Estimated by a model fitted to DFT

ML-estimated r2SCAN+rVV10 predicts that an ErMg(100)/Zr3Te(100) junction has a work of interfacial separation of 2.34 J/m2.

ML-estimated r2SCAN+rVV10 predicts that silver(001) on top of rhombohedral trifluoride-structured aluminum fluoride (01−12) (remark: this method failed a lab check: a work of adhesion's change between two substrates) has a work of separation (WoS) of 0.33 J/m2.

ML-estimated r2SCAN+rVV10 gives a PtCoO2(01-12)/ScNiSb(110) junction (remark: this method failed a lab check: work of separation) a work of interfacial separation of 2.95 J/m2.

ML-estimated r2SCAN+rVV10 predicts that a MnPd(101)/BaNb4O6(001) junction has a work of interfacial separation of 1.58 J/m2.

ML-estimated r2SCAN+rVV10 predicts that a LiAlSi(110)/silica(100) (I-42d) junction has a work of interfacial separation of 1.89 J/m2.

ML-estimated r2SCAN+rVV10 predicts that a SrNbO3(010)/cubic germanium telluride (100) junction (remark: this method failed a lab check: work of separation) has a work of interfacial separation of 1.25 J/m2.

ML-estimated r2SCAN+rVV10 predicts that a Ta2Ni(110)/indium phosphide (100) junction (remark: this method failed a lab check: work of separation) has a work of interfacial separation of 3.77 J/m2.

ML-estimated r2SCAN+rVV10 gives Pm-3m K3AuO(110) on Fd-3m C(110) a work of interfacial separation of 0.86 J/m2.

ML-estimated r2SCAN+rVV10 gives Fm-3m PmPo(100) on P213 CoSi(100) a work of interfacial separation of 2.27 J/m2.

ML-estimated r2SCAN+rVV10 predicts that cadmium(0001) on top of C-terminated tungsten carbide-structured tungsten carbide (0001) (remark: this method has passed no lab check, and failed one on pairs that react) has a work of separation (WoS) of 2.03 J/m2.

ML-estimated r2SCAN+rVV10 gives a Ti8C5(01-15)/Nb6C5(11-1) junction a work of interfacial separation of 4.4 J/m2.

ML-estimated r2SCAN+rVV10 predicts that a Nb2AlC(0001)/zinc cyanamide (110) junction (remark: this method failed a lab check: work of separation) has a work of interfacial separation of 1.92 J/m2.